CdZnHfS4 in Imma, (110) face by ML-r²SCAN+rVV10 → ionization potential 6.01 eV
yttrium tantalate in I4_1/a, (110) face by ML-DFT (r2SCAN) → ionization potential 6.64 eV
Sc2WO6 in P42/mnm, (110) surface by ML-DFT (r2SCAN) → ionization potential 7.41 eV
Sn4O5 in I4/m, (110) surface by ML-r²SCAN+rVV10 → ionization potential 5.04 eV
RaAmTiSbO7 in Imma, (001) face by ML-DFT (r2SCAN) → ionization potential 3.60 eV
ordered Cd0.8Zn0.2Se in I-4m2, (110) face by ML-r²SCAN+rVV10 → ionization potential 6.02 eV
Sn2TiO4 in I-42d, (110) surface by ML-DFT (r2SCAN) → ionization potential 5.61 eV
zinc fluoride in P3_121, (10-11) face by ML-r²SCAN+U → ionization potential 8.95 eV
KIn4Te2Mo2O18 in P2, (11-1) face by ML-DFT (r2SCAN) → ionization potential 6.00 eV
Ca2PtO4 in P-62m, (11-20) surface by ML-DFT (r2SCAN) → ionization potential 3.49 eV
ordered Mg0.5Zn0.5P2 in Pna2_1, (100) face by ML-DFT (r2SCAN) → ionization potential 4.82 eV
rubidium scandium double tungstate in P-3m1, (10-12) face by ML-r²SCAN+rVV10 → ionization potential 7.58 eV
sodium dimolybdate in C2/c, (10-1) face by ML-DFT (r2SCAN) → ionization potential 7.77 eV
NaAlC in F-43m, (110) face by ML-r²SCAN+rVV10 → ionization potential 2.90 eV
tin monosulfide in Cmcm, (010) face by ML-r²SCAN+rVV10 → ionization potential 4.54 eV
K3Ca2BiO6 in C2/m, (001) surface by ML-DFT (r2SCAN) → ionization potential 2.20 eV